# Neural-network predictions (not simulated directly)

When a (100)-oriented La₃S₆Y surface [P4̄, tetragonal] (from the bulk band edges) is calculated with ML-r²SCAN+rVV10, the ionisation energy is 5.19 eV.
We ran ML-hybrid DFT (HSE06) on a (110)-oriented CrCuS₄Ti surface [P2, monoclinic] (from the bulk band edges) and found that its ionisation energy is 6.01 eV.
When the (31-2) surface of MgIn3SnP5 [Cm] (from the bulk band edges) is calculated with ML-hybrid DFT (HSE06), the ionisation energy is 5.55 eV.
When a (100)-oriented CdGaLaO₆Ti surface [Pc, monoclinic] (from the bulk band edges) is calculated with ML-hybrid DFT (HSE06), the ionisation energy is 7.28 eV.
When the (114) surface of Er2TeS2 [Immm] (from the bulk band edges) is calculated with ML-hybrid DFT (HSE06) (remark: 4f levels left out), the ionisation energy is 5.87 eV.
When a (100)-oriented AsB₃ surface [Im3̄, cubic] (from the bulk band edges) is calculated with ML-hybrid DFT (HSE06), the ionisation energy is 6.09 eV.
When the (02-1) surface of Ca6Si2GeSe4S8 [P-1] (from the bulk band edges) is calculated with ML-hybrid DFT (HSE06), the ionisation energy is 6.00 eV.
When the (20-3) surface of Sc2MoO6 [C2] (from the bulk band edges) is calculated with ML-DFT (r2SCAN), the ionisation energy is 7.62 eV.
When a (411)-oriented I₅KPb₂ surface [I4/mcm, tetragonal] (from the bulk band edges) is calculated with ML-hybrid DFT (HSE06), the ionisation energy is 6.33 eV.
We ran ML-r²SCAN+U on the (10-14) surface of CuMnO3 [R-3] (from the bulk band edges) and found that its ionisation energy is 6.71 eV.
When a (010)-oriented O₆Pt₂Ti surface [Pnn2, orthorhombic] (from the bulk band edges) is calculated with ML-DFT (r2SCAN), the ionisation energy is 7.18 eV.
When a (111̄)-oriented clinopyroxene NaO₆Si₂Ti surface (from the bulk band edges) is calculated with ML-hybrid DFT (HSE06), the ionisation energy is 5.28 eV.
We ran ML-r²SCAN+rVV10 on a (100)-oriented InKPSb₃ surface [P2₁/m, monoclinic] (from the bulk band edges) and found that its ionisation energy is 3.51 eV.
When a (011)-oriented Ca₅F₂₂Zr₃ surface [P2₁2₁2, orthorhombic] (from the bulk band edges) is calculated with ML-DFT (r2SCAN), the ionisation energy is 9.19 eV.
When a (101̄)-oriented K₅O₆Re surface [C2/m, monoclinic] (from the bulk band edges) is calculated with ML-hybrid DFT (HSE06), the ionisation energy is 4.45 eV.
When a (310)-oriented Cl₄NpO₂Rb₃ surface [C2/c, monoclinic] (from the bulk band edges) is calculated with ML-r²SCAN+rVV10, the ionisation energy is 4.72 eV.
When a (310)-oriented Ga₂GeO₅ surface [Cmc2₁, orthorhombic] (from the bulk band edges) is calculated with ML-hybrid DFT (HSE06), the ionisation energy is 9.15 eV.
We ran ML-hybrid DFT (HSE06) on a (010)-oriented Ba₈Mg₈O₈S₇Se surface [Cmcm, orthorhombic] (from the bulk band edges) and found that its ionisation energy is 5.19 eV.
We ran ML-r²SCAN+rVV10 on the (010) surface of K8Be8SbAs7 [P21/c] (from the bulk band edges) and found that its ionisation energy is 2.38 eV.
We ran ML-r²SCAN+rVV10 on a (100)-oriented C₂H₆Li₃O₈P surface [P1̄, triclinic] (from the bulk band edges) and found that its ionisation energy is 6.59 eV.
When the (010) surface of DySi3GeTeO5 [Cc] (from the bulk band edges) is calculated with ML-hybrid DFT (HSE06) (remark: 4f levels left out), the ionisation energy is 5.38 eV.
When a (100)-oriented AlHfO₆Sb surface [P4₂nm, tetragonal] (from the bulk band edges) is calculated with ML-hybrid DFT (HSE06), the ionisation energy is 9.19 eV.
We ran ML-hybrid DFT (HSE06) on the (01-13) surface of ZnBeS2 [P3m1] (from the bulk band edges) and found that its ionisation energy is 6.63 eV.
We ran ML-r²SCAN+U on a (010)-oriented MnO₆Si₂Sr surface [C2/c, monoclinic] (from the bulk band edges) and found that its ionisation energy is 5.58 eV.